ML estimates for possibly hypothetical materials (not simulated directly):

compound & space group & system & method & remark & result \\
\hline
CaInO2Cl & C2/m & (10-1) surface & ML-r2SCAN & - & ionization energy 6.3 eV \\
TiCrSn & F-43m & (311) surface & ML-r2SCAN & - & specific surface energy 1.5 J m-2 \\
interface between AgMg (110) and SnO₂ (101) & - & - & ML-r2SCAN+rVV10 with HSE06 band edges & - & electron injection barrier -0.3 eV \\
a-Ti₂Ta₂O₉–GaN interface & - & - & ML-r2SCAN with hybrid band edges & a learned potential made the glass; this method failed a lab check & CBO (Ti₂Ta₂O₉ − GaN) 0.9 eV \\
tetragonal La₂RhAu₃Sn₄ & No. 115 & (112) surface & ML-LDA & - & E_vac − EF 4.3 eV \\
GaAs0.5625Sb0.4375/GaAs0.75P0.25 on GaAs(110) & - & - & ML-HSE06 with spin–orbit coupling & this method failed a lab check & CBO (GaAs₀.₇₅P₀.₂₅ − GaAs₀.₅₆₂₅Sb₀.₄₃₇₅) 0.0 eV \\
a-Zn–Mg–Al–O (36.2 at.% Zn, 8.3 at.% Mg, 4.4 at.% Al and 51.1 at.% O) & - & - & ML-r2SCAN & a learned potential made the glass & total dielectric constant (electronic + ionic) 11 \\
tetragonal La₂MgGa₉ & No. 123 & - & ML-r2SCAN & - & Drude plasma frequency 5.3 eV \\
amorphous Ta54Si29Pb17 oxide & - & - & ML-r2SCAN & a learned potential made the glass & total dielectric constant (electronic + ionic) 13 \\
Y3Zr9Pt9Au3Sb16 & R3 & - & ML-r2SCAN & - & effective mass of electrons 0.8 m_0 \\
monoclinic BaAuF₆ & No. 12 & Auᵢ & ML-HSE06 & further charges may be stable & E(+/0) - E_VBM 2.0 eV \\
monoclinic Cs₂Al₂GeTeO₉ & No. 11 & - & ML-HSE06 & - & total (electronic + ionic) dielectric constant 8 \\
β-Al0.25In0.25Ga1.5O3/β-Al0.5In0.5GaO3 on β-Al0.75Ga1.25O3(−201) & - & - & an ML model of a dielectric-dependent hybrid with spin–orbit coupling & this method failed a lab check & VBO (β-Al₀.₂₅In₀.₂₅Ga₁.₅O₃ − β-Al₀.₅In₀.₅GaO₃) -0.3 eV \\
amorphous Ge54Ga30Fe16 oxide & - & - & ML-r2SCAN with HSE06's shift & a learned potential made the glass; this method failed a lab check & estimated Tauc bandgap Eg 4.0 eV \\
monoclinic RbI₄ & No. 14 & - & ML-G0W0 with spin-orbit coupling & - & estimated band-gap energy 2.8 eV \\
Fm-3m PbS(100) on I4/mmm Ba3In2O6(001) & - & - & ML-r2SCAN+rVV10 with HSE06 band edges & - & VBO (PbS − Ba₃In₂O₆) 2.1 eV \\